# Approximate values from a learned model for materials that may not exist

monoclinic GaAl2Sb3 [Cc, monoclinic] | ML-r²SCAN+rVV10 and r²SCAN | elastic constant (C11) 105 GPa
monoclinic Cu3InF7 [Cm, monoclinic] | ML-r²SCAN+U | elastic constant (C11) 86 GPa